According to ML-r²SCAN+rVV10, Fe(110) on Ti2N(111) (anti-rutile structure) (remark: this method failed a lab check) has an interfacial work of separation of 3.5 J/m².
According to ML-r²SCAN+rVV10, Si14H8AgB3O3 (space group P-1) has a compression modulus of 39 GPa.
According to ML-r²SCAN+rVV10, the tetragonal ZnGdSi3 (213) surface (space group I4mm, #107) has a specific surface energy of 0.9 J/m².
According to ML-HSE, the trigonal V2PtCa6O12Cl2 (01-11) surface (space group P-3m1, #164) (from the bulk band edges) has an ionisation energy of 6.4 eV.
At the ML-r²SCAN level, trigonal Rh2MgEu3K6 (space group P3, #143) shows a formation energy per atom of -0.1 eV per atom.
According to an ML model of the study of a defect (r²SCAN, against HSE06's band edges), Na on La's site in La11Nb3O24 (space group P1) (remark: further charges may be stable) has an energy of formation of the defect with the Fermi energy at the gap centre, in the growth limit that favours it of 0.4 eV.
According to ML-r²SCAN+rVV10 with HSE06 band edges, Fe(110)/monolayer h-BN (remark: this method failed a lab check) has an electron barrier height of 2.2 eV.
At the ML-r²SCAN+rVV10 level, monoclinic Rb4I2BrCl (space group P2/m, #10) shows an elastic shear modulus of 7 GPa.